Neural-network predictions:

ML-DFT-HSE06 predicts that N on the In site in ordered In0.25Ga0.75N (space group Cm) (remark: further charges may be stable) has a (0/-) charge transition level above the VBM of 1.96 eV. ML-DFT-HSE06 predicts that a Fe atom occupying a Ge lattice site in Cu2CdGeSeS3 (space group Cm) (remark: further charges may be stable) has a (0/-) charge transition level above the VBM of 0.21 eV. ML-DFT-HSE06 predicts that a Cr atom occupying a Hf lattice site in Hf3GeO8 (space group I-42m) (remark: further charges may be stable) has a (0/-) charge transition level above the VBM of 2.01 eV. ML-r²SCAN with HSE06 band edges gives a Ca atom occupying a Ba lattice site in BaZn2(PO4)2 (space group P2_1/c) (remark: further charges may be stable) a (0/-) charge transition level above the VBM of 5.82 eV.